| crystal | method | remark | electron barrier [eV] |
|---|---|---|---|
| cubic ErMg(110) contact to cubic SrS(100) | ML-r²SCAN+rVV10 with HSE06 band edges | this method failed a lab check; 4f levels left out | 0.19 |
| Pm-3m NbIr3(100) on I-42m Cu2CdSiTe4(001) | ML-r²SCAN+rVV10 with HSE06 band edges | this method failed a lab check | 0.80 |
| cubic LaSb(100) contact to orthorhombic SiSe2(010), coincidence cell 2 | ML-r²SCAN+rVV10 with HSE06 band edges | this method failed a lab check | 0.30 |
| cubic SrMg(100) contact to HfO2(101) [I4_1/amd] | ML-r²SCAN+rVV10 with HSE06 band edges | this method failed a lab check | 0.82 |